Ag(001)–SrF2(110) interface; ML-r2SCAN+rVV10 with HSE06 band edges; n-type Schottky barrier height 4.03 eV
Be2Ge2S5 [Cmc21], (100)-oriented surface, from the bulk band edges; ML-HSE06; E_vac − E_VBM 6.30 eV